rubidium ruthenate (Rb2RuO4) (P2_1/c, no. 14), temp. 300 K by ML-DFT (r2SCAN) => phonon thermal conductivity of the isotopically pure crystal 0.66 W m⁻¹ K⁻¹
β-tungsten, isolated Ga solute atom by ML-DFT (r2SCAN) => enthalpy of solution from the pure element 0.50 eV